* interface of β-Al0.25In0.25Ga1.5O3 with β-AlIn0.25Ga0.75O3 on β-Ga2O3(−201): an ML model of a dielectric-dependent hybrid + spin-orbit coupling (remark: this method failed a lab check) conduction-band offset (β-AlIn0.25Ga0.75O3 minus β-Al0.25In0.25Ga1.5O3) 0.52 eV
* interface of Sr0.5Pb0.5HfO3 with LaSc0.75Y0.25O3 on Sr0.5Pb0.5Hf0.75Ti0.25O3(001): an ML model of a dielectric-dependent hybrid + spin-orbit coupling (remark: this method failed a lab check) conduction-band offset (LaSc0.75Y0.25O3 minus Sr0.5Pb0.5HfO3) 1.50 eV
* interface of Ca0.5Pb0.5Zr0.25Ti0.75O3 with LaScO3 on SrHf0.25Ti0.75O3(001): an ML model of a dielectric-dependent hybrid + spin-orbit coupling (remark: this method failed a lab check) conduction-band offset (LaScO3 minus Ca0.5Pb0.5Zr0.25Ti0.75O3) 2.58 eV
* interface of β-Al1.25In0.25Ga0.5O3 with β-(In0.125Ga0.875)2O3 on β-Al1.25Ga0.75O3(−201): an ML model of a dielectric-dependent hybrid + spin-orbit coupling (remark: this method failed a lab check) conduction-band offset (β-In0.25Ga1.75O3 minus β-Al1.25In0.25Ga0.5O3) -0.84 eV
* interface of PbZrO3 with PbZr0.5Ti0.5O3 on PrScO3(001): an ML model of a dielectric-dependent hybrid + spin-orbit coupling (remark: this method failed a lab check) conduction-band offset (PbZr0.5Ti0.5O3 minus PbZrO3) -0.22 eV
* interface of β-(Al0.75In0.25)2O3 with β-Ga2O3 on β-Al1.25Ga0.75O3(001): an ML model of a dielectric-dependent hybrid + spin-orbit coupling (remark: this method failed a lab check) conduction-band offset (β-Ga2O3 minus β-Al1.5In0.5O3) -0.75 eV
* SrHf0.25Sn0.75O3/PbTiO3 on KTa0.75Nb0.25O3(001): an ML model of a dielectric-dependent hybrid + spin-orbit coupling (remark: this method failed a lab check) conduction-band offset (PbTiO3 minus SrHf0.25Sn0.75O3) -1.36 eV
* AgNbO3/Ca0.5Pb0.5SnO3 on CsTaO3(001): an ML model of a dielectric-dependent hybrid + spin-orbit coupling (remark: this method failed a lab check) conduction-band offset (Ca0.5Pb0.5SnO3 minus AgNbO3) 1.20 eV
* interface of β-(Al0.375Ga0.625)2O3 with β-(Al0.75Ga0.25)2O3 on β-In0.25Ga1.75O3(010): an ML model of a dielectric-dependent hybrid + spin-orbit coupling (remark: this method failed a lab check) conduction-band offset (β-Al1.5Ga0.5O3 minus β-Al0.75Ga1.25O3) 0.66 eV
* interface of K0.5Ag0.5NbO3 with SrSnO3 on NdGaO3(001): an ML model of a dielectric-dependent hybrid + spin-orbit coupling (remark: this method failed a lab check) conduction-band offset (SrSnO3 minus K0.5Ag0.5NbO3) 1.12 eV
* β-Al0.75In0.25GaO3/β-Sc2Se3 on β-Al1.5Ga0.5O3(−201): an ML model of a dielectric-dependent hybrid + spin-orbit coupling (remark: this method failed a lab check) conduction-band offset (β-Sc2Se3 minus β-Al0.75In0.25GaO3) -0.90 eV
* interface of β-Ga2O3 with β-(In0.25Ga0.75)2O3 on β-Al1.25In0.25Ga0.5O3(001): an ML model of a dielectric-dependent hybrid + spin-orbit coupling (remark: this method failed a lab check) conduction-band offset (β-In0.5Ga1.5O3 minus β-Ga2O3) -0.38 eV
* interface of AgTaO3 with LaGa0.25Sc0.75O3 on SrTiO3(001): an ML model of a dielectric-dependent hybrid + spin-orbit coupling (remark: this method failed a lab check) conduction-band offset (LaGa0.25Sc0.75O3 minus AgTaO3) 2.58 eV
* interface of SrZrO3 with Ba0.5Sr0.5TiO3 on YInO3(001): an ML model of a dielectric-dependent hybrid + spin-orbit coupling (remark: this method failed a lab check) conduction-band offset (Ba0.5Sr0.5TiO3 minus SrZrO3) -1.79 eV
* PbHf0.25Sn0.75O3/LaScO3 on SrTiO3(001): an ML model of a dielectric-dependent hybrid + spin-orbit coupling (remark: this method failed a lab check) conduction-band offset (LaScO3 minus PbHf0.25Sn0.75O3) 2.34 eV
* interface of La0.5Bi0.5Sc0.5Y0.5O3 with SrZr0.25Hf0.75O3 on SrHfO3(001): an ML model of a dielectric-dependent hybrid + spin-orbit coupling (remark: this method failed a lab check) conduction-band offset (SrZr0.25Hf0.75O3 minus La0.5Bi0.5Sc0.5Y0.5O3) 1.19 eV